Estimated by a model fitted to DFT

estimated r2SCAN+rVV10 predicts that Pm-3m TiTc(110) on Ia-3 Dy2O3(110) (remark: this method failed a lab check: work of separation) has a work of separation of 2 J/m². estimated r2SCAN+rVV10 predicts that CdBr2(0001) [4H polytype] with a body-centered cubic W(110) overlayer (remark: this method failed a lab check: work of separation) has a work of separation of 0.3 J/m². estimated r2SCAN+rVV10 predicts that P-3m1 SrMg2As2(0001) on Fm-3m Cs2PbCl6(111) has a work of separation of 1.1 J/m². estimated r2SCAN+rVV10 predicts that the K(110)/ilmenite-type ZnTiO3(0001) interface (remark: this method failed a lab check: a work of adhesion's change between two substrates) has a work of separation of 1 J/m². estimated r2SCAN+rVV10 gives MgS(100) with a BaAg5(11-21) overlayer (remark: this method failed a lab check: work of separation) a work of separation of 0.6 J/m². estimated r2SCAN+rVV10 predicts that LiTl(110) with an AcH2(110) overlayer has a work of separation of 1 J/m². estimated r2SCAN+rVV10 predicts that Mg3NF3(100) with a Ga(111) overlayer (remark: this method failed a lab check: work of separation) has a work of separation of 0.9 J/m². estimated r2SCAN+rVV10 predicts that Pm-3m CoGa(110) on P42/mnm SnO2(110) (remark: this method failed a lab check: work of separation) has a work of separation of 1.3 J/m². estimated r2SCAN+rVV10 predicts that BaTiF6(01-12) with a rhombohedral Ga2O3(10-11) overlayer has a work of separation of 0.7 J/m². estimated r2SCAN+rVV10 predicts that Pm-3m ZrRh3(111) on Fm-3m Ag(100) has a work of separation of 2.9 J/m². estimated r2SCAN+rVV10 predicts that MnTe(0001) with a GaAs(111)B overlayer has a work of separation of 0.8 J/m². estimated r2SCAN+rVV10 gives the La(111)/W-terminated CuAl2-type W2B(001) interface (remark: this method has passed no lab check, and failed one on pairs that react) a work of separation of 3.2 J/m².